Estimates, from a fitted model

ML-estimated band-gap energy [electronvolts]:
Eu0.85Lu0.15O = 0.86
RbScP2S6 = 2.71
Be2GaAgSe4 = 2.75
KGdZnS3 = 3.56
Ti3Zn9Sb10 = 0.45
YLiSe2 = 2.86
Ba4O3RuSb2 = 0.45
R-3c LaIrPb3O6 = 1.49
Si0.74Sn0.26O2 = 5.82
Pnma O9SeSrW2 = 3.77
MoFeO3 = 0.93
CaNb4O11 = 3.71
AuAsSe4 = 1.19
Ba0.1Pb0.9SbO2Br = 2.79
TlCu3TiS4 = 1.80
RbAlTe2 = 2.61
GdTlSe3 = 1.15
Pbcn B2W2O9 = 3.57
CuZn2AlS4 = 3.21
BaNi(ClO3)4 = 4.81
Ni(SN)2 = 1.50
BaBi2P4O14 = 4.15
C4Cs2N4Pd = 3.73
C2Br3F11 = 4.00
MgP2 = 2.12
P4mm Ba0.71Y0.29TiO3 = 3.33
Rb2Re2S5 = 1.36
In0.58Ga0.42As = 0.71
TlSbI6 = 1.60
Cs1.95K0.05PtI6 = 1.30
Cu1.92O0.99N0.0846Sb0.0054 = 2.44
Sr4Si3Se9Cl2 = 2.78